Machine-learning estimates, not calculations

| crystal | functional | remark | result |
|---|---|---|---|
| Ca(001) on ZrO2(100) (polar orthorhombic hafnia structure) | ML-r2SCAN+rVV10 | this method failed a lab check: a work of adhesion's change between two substrates | ideal work of separation (W_sep) 1.51 J/m² |
| Imm2 Cu2SnTe3(010) on P4/mmm TiAl(110) | ML-r2SCAN+rVV10 | - | separation work 1.68 J/m² |
| Bi2In4S9(001) [P2_1/m] covered by AlSb(110) [F-43m] | ML-r2SCAN+rVV10 | - | separation work 0.76 J/m² |
| P6/mmm AlB2(10-12) on Fm-3m Mg2Si(110) | ML-r2SCAN+rVV10 | this method failed a lab check: work of separation | separation work 1.77 J/m² |
| AlSb(110) [F-43m] covered by PdCu3(100) [Pm-3m] | ML-r2SCAN+rVV10 | this method failed a lab check: work of separation | separation work 2.11 J/m² |
| BiOCl(001) [P4/nmm] covered by HfW2(100) [Fd-3m] | ML-r2SCAN+rVV10 | this method failed a lab check: work of separation | separation work 1.06 J/m² |
| Mo3B2(201) [P4/mbm] covered by RuAl(110) [Pm-3m] | ML-r2SCAN+rVV10 | - | separation work 5.17 J/m² |
| NbN(10-11) [P-6m2] covered by CoSi2(110) [Fm-3m] | ML-r2SCAN+rVV10 | - | separation work 3.75 J/m² |
| P63/mmc Co(0001) on P4/nmm InBi(001) | ML-r2SCAN+rVV10 | - | separation work 1.28 J/m² |
| Na(110) [Im-3m] covered by CuAl2(211) [I4/mcm] | ML-r2SCAN+rVV10 | - | separation work 1.17 J/m² |
| Ir(100) [Fm-3m] covered by RhSi(100) [P2_13] | ML-r2SCAN+rVV10 | - | separation work 4.51 J/m² |
| CuSe2(101) [Pnnm] covered by Ni3Se2(01-12) [R32] | ML-r2SCAN+rVV10 | - | separation work 0.74 J/m² |